Surrogate-model predictions

[ML-estimated hybrid DFT (HSE06)] monoclinic gallium oxide, C–F defect pair (C_Ga–F_i): binding energy (positive if they attract) (C_Ga(+1) + F_i(+1) → C_Ga–F_i(+2)) = 1.01 eV
[ML-estimated hybrid DFT (HSE06)] α-quartz SiO2 in P3221, C on Si's site next to K on Si's site (remark: shallow levels aren't counted): transition level above valence band (+1/0) = 1.54 eV
[estimated DFT (r2SCAN)] calcium fluoride in Fm-3m, cubic, migration of the Cu_Ca–V_Ca pair, fluorite-type, q = -2: migration barrier = 1.86 eV
[estimated hybrid DFT (HSE06)] diamond-cubic germanium, Cl–vacancy defect pair (Cl_Ge–V_Ge) (remark: shallow levels aren't counted): transition level above valence band (0/-1) = 0.2 eV